- ZnPtBa2 (Amm2, No. 38): ML-r2SCAN meta-GGA energy of formation -0.56 eV/atom
- GaScKSbO5 (C2/m, No. 12): ML-r2SCAN meta-GGA energy of formation -2.35 eV/atom
- Tb2GeSb4 (P-4m2): ML-r2SCAN meta-GGA energy of formation -0.69 eV/atom
- Er2TeS2 (Immm): ML-r2SCAN+rVV10 energy of formation -2.17 eV/atom